formula  functional  remark  valence offset (film less substrate) [eV]
cubic PbS(100)/hexagonal MoSe$_2$(0001) junction, fit 2  ML-r2SCAN+rVV10 with HSE06 band edges  -  0.78
F-43m GaSb(111)A on Fm-3m MgS(100)  ML-r2SCAN+rVV10 with HSE06 band edges  -  2.52
post-perovskite CaPtO$_3$(001)/α-Li$_2$O(111) junction  ML-r2SCAN+rVV10 with HSE06 band edges  -  0.18
Pnma LaYO3(110) on P-4m2 Si3Ge(110) [diamond structure (100)]  ML-r2SCAN+rVV10 with HSE06 band edges  -  -3.33
orthorhombic LiC(011)/PuBr3-type DyCl$_3$(001) junction  ML-r2SCAN+rVV10 with HSE06 band edges  4f levels left out  2.55
cubic LiCl(100)/cubic SiGe(110) junction  ML-r2SCAN+rVV10 with HSE06 band edges  -  -3.40
P63/mmc WSe2(0001) on I-42d CuGaS2(101)  ML-r2SCAN+rVV10 with HSE06 band edges  -  0.48
orthorhombic AgCuS(010)/cubic CdTe(110) junction  ML-r2SCAN+rVV10 with HSE06 band edges  -  0.24